1. C₁₅H₁₉NO₄S (P2₁), Cᵢ migration, ion charge: 3, path: the easiest: ML-HSE06 on a learned potential's paths barrier height for migration 0.80 eV
2. Na₂TaAsO₆ (R3), V_{Na} migration, ion charge: 1, path: the easiest: ML-r2SCAN on a learned potential's paths barrier height for migration 0.70 eV
3. Ni₃Cu₅Zn₅Ga₂ intermetallic (P4mm), V_{Zn} migration, path: the easiest: ML-r2SCAN on a learned potential's paths barrier height for migration 0.50 eV
4. barium tin oxide (Ba₃Sn₂O₇) (Cmcm), Oᵢ migration, path: the easiest: ML-r2SCAN on a learned potential's paths barrier height for migration 1.23 eV
5. Fe (Fm-3m), V_{Fe} migration, path: the easiest: ML-r2SCAN on a learned potential's paths barrier height for migration 0.66 eV
6. AlOH (R-3m), Al migration by the vacancy mechanism, charge: 3, path: the easiest: ML-r2SCAN on a learned potential's paths barrier height for migration 1.60 eV
7. BaLaF5 (P21/c), F migration by the interstitial mechanism, charge: -1, path: the easiest: ML-r2SCAN on a learned potential's paths barrier height for migration 0.45 eV
8. NaZnSnSb (P21), Zn migration by the interstitial mechanism, charge: 2, path: the easiest: ML-r2SCAN on a learned potential's paths barrier height for migration 0.29 eV
9. MnIn₁₂ intermetallic (Im-3), Inᵢ migration, path: the easiest: ML-r2SCAN on a learned potential's paths barrier height for migration 0.24 eV
10. MgRuIn₂ intermetallic (Cmcm), Inᵢ migration, path: the easiest: ML-r2SCAN on a learned potential's paths barrier height for migration 0.39 eV
11. KMgBi intermetallic (P6₃/mmc), Kᵢ migration, ion charge: 2, path: the easiest: ML-HSE06 on a learned potential's paths barrier height for migration 0.26 eV
12. chromium iron gallium sulfide (Cr₃FeGaS₇) (P6₃), V_{Fe} migration, ion charge: 2, path: the easiest: ML-r2SCAN on a learned potential's paths barrier height for migration 0.94 eV